Rough figures, taken from calculations and perturbed at random

| crystal | space group | case | functional | remark | result |
|---|---|---|---|---|---|
| anatase TiO2 | I41/amd | palladium hopping between interstitial positions, doubly positive | approximate HSE06 | - | migration barrier in all three dimensions 1.63 eV |
| garnet Y3Al5O12 | Ia-3d | beryllium hopping between interstitial positions, doubly positive | approximate r2SCAN | - | migration barrier in all three dimensions 1.22 eV |
| zinc-blende InP | F-43m | titanium hopping between interstitial positions, net charge +4 | approximate r2SCAN | - | migration barrier in all three dimensions 2.15 eV |
| 4H-SiC | P63mc | ruthenium hopping between interstitial positions, net charge 0 | approximate r2SCAN | - | migration energy for two-dimensional diffusion in the (0 0 1) plane 1.4 eV |
| tetragonal ZrO2 | P42/nmc | hydrogen hopping between interstitial positions, singly negative | approximate HSE06 | - | migration barrier in all three dimensions 1.05 eV |
| rhombohedral LaAlO3 | R-3c | nitrogen hopping between interstitial positions, singly negative | approximate r2SCAN | - | migration barrier in all three dimensions 1.8 eV |
| β-Ga2O3 | C2/m | vacancy-mediated tin diffusion on the gallium sublattice, doubly negative | approximate HSE06 | r2SCAN's barrier changed by -0.33 eV from the smaller supercell to the larger, so it may not be converged in the cell's size | migration energy barrier along the [0 1 0] direction 3.06 eV |
| zinc-blende GaAs | F-43m | hydrogen hopping between interstitial positions, singly positive | approximate r2SCAN | - | migration barrier in all three dimensions 0.87 eV |
| hexagonal La2O3 | P-3m1 | cobalt hopping between interstitial positions, net charge 0, unpaired electrons: 1 | approximate r2SCAN | - | migration energy for two-dimensional diffusion in the (0 0 1) plane 0.92 eV |
| rock-salt MgO | Fm-3m | aluminum hopping between interstitial positions, singly positive | approximate r2SCAN | - | migration barrier in all three dimensions 2.2 eV |
| zinc-blende ZnTe | F-43m | lanthanum hopping between interstitial positions, triply positive | approximate r2SCAN | The r2SCAN search in the smaller supercell gave a path whose top lies 0.3 eV above this path's highest saddle in that same cell | migration barrier in all three dimensions 0.43 eV |
| SnO2 | P42/mnm | P migration by the interstitial mechanism, rutile, charge +5 | approximate HSE06 | r2SCAN's barrier changed by +0.60 eV from the smaller supercell to the larger, so it may not be converged in the cell's size | migration energy barrier along the [0 0 1] direction 1.54 eV |